Values estimated by a neural network for possibly hypothetical materials

bismuth(0001)–monolayer hafnium diselenide interface by ML-r2SCAN+rVV10 → Wad (unrelaxed) 0.29 J/m^2
monolayer SnS on Zr(10-10) by ML-r2SCAN+rVV10 → Wad (unrelaxed) 4.87 J/m^2
hafnium ditelluride–monolayer MoSi₂N₄ interface by ML-r2SCAN+rVV10 → Wad (unrelaxed) 0.27 J/m^2
monolayer SnO on PtTe2 by ML-r2SCAN+rVV10 → Wad (unrelaxed) 0.22 J/m^2
tantalum(110)–monolayer tin diselenide interface by ML-r2SCAN+rVV10 → Wad (unrelaxed) 6.90 J/m^2
tungsten disilicide (110)–monolayer zirconium nitride chloride interface by ML-r2SCAN+rVV10 → Wad (unrelaxed) 0.38 J/m^2
indium(101)–monolayer indium monoselenide interface by ML-r2SCAN+rVV10 → Wad (unrelaxed) 0.35 J/m^2
arsenic(0001)–monolayer indium monoselenide interface by ML-r2SCAN+rVV10 → Wad (unrelaxed) 0.23 J/m^2